Estimates for ideal, clean interfaces

Task: estimate the ML-estimated r²SCAN+rVV10 result for the Pa-3 PdAs2(111)/Pm-3m VTc(111) interface.
Answer: interfacial work of separation 4.19 J m⁻²

Task: estimate the ML-estimated r²SCAN+rVV10 result for the Fm-3m Co2MnSi(110)/P63/mmc Hf(0001) interface.
Answer: interfacial work of separation 4.43 J m⁻²

Task: estimate the ML-estimated r²SCAN+rVV10 result for CuAu(101) on top of B-terminated MgB2(10−14) (aluminium diboride structure) (remark: this method has passed no lab check, and failed one on pairs that react).
Answer: interfacial work of separation 2.15 J m⁻²

Q: What does ML-estimated r²SCAN+rVV10 give for the Pnma YScO3(001)/P-4m2 InGaP2(112) [zincblende (110)] interface?
A: The interfacial work of separation is 1.52 J m⁻².

Task: estimate the ML-estimated r²SCAN+rVV10 result for the Pm-3m HoRh(110)/P6/mmm YB2(10-10) interface.
Answer: interfacial work of separation 3.82 J m⁻²

Q: What does ML-estimated r²SCAN+rVV10 give for Au(001) on top of LaOCl(001) (matlockite structure) (remark: this method failed a lab check: a work of adhesion's change between two substrates)?
A: The interfacial work of separation is 0.47 J m⁻².

Task: estimate the ML-estimated r²SCAN+rVV10 result for the I4/mmm VNi3(112)/I-42d ZnCN2(110) interface (remark: this method failed a lab check: work of separation).
Answer: interfacial work of separation 1.35 J m⁻²

Task: estimate the ML-estimated r²SCAN+rVV10 result for the R-3m YOF(0001)/Pnma SrH2(001) interface.
Answer: interfacial work of separation 0.66 J m⁻²

Q: What does ML-estimated r²SCAN+rVV10 give for the Fm-3m YB12(100)/P63/mcm Ti5Si3(10-10) interface?
A: The interfacial work of separation is 4.55 J m⁻².

Q: What does ML-estimated r²SCAN+rVV10 give for Pm-3m FeRh(111) on P42/mnm MoO2(101)?
A: The interfacial work of separation is 2.85 J m⁻².

Q: What does ML-estimated r²SCAN+rVV10 give for La(001) on top of NiSi(210) (MnP structure) (remark: this method has passed no lab check, and failed one on pairs that react)?
A: The interfacial work of separation is 3.17 J m⁻².

Task: estimate the ML-estimated r²SCAN+rVV10 result for P4/nmm BaHCl(001) on P4/mbm KAlF4(001).
Answer: interfacial work of separation 0.08 J m⁻²

Task: estimate the ML-estimated r²SCAN+rVV10 result for the Fm-3m LaH2(111)/F-43m GaAs(111)B interface (remark: this method failed a lab check: work of separation).
Answer: interfacial work of separation 2 J m⁻²

Q: What does ML-estimated r²SCAN+rVV10 give for Pm-3m Pd3Sn(111) on Pm-3m VIr3(111)?
A: The interfacial work of separation is 4.11 J m⁻².

Q: What does ML-estimated r²SCAN+rVV10 give for Fd-3m TiW(111) [bcc (111)] on Fd-3m ZrW2(100)?
A: The interfacial work of separation is 5.2 J m⁻².

Q: What does ML-estimated r²SCAN+rVV10 give for the Fm-3m Rh(111)/Fm-3m PbF2(111) interface (remark: this method failed a lab check: work of separation)?
A: The interfacial work of separation is 0.82 J m⁻².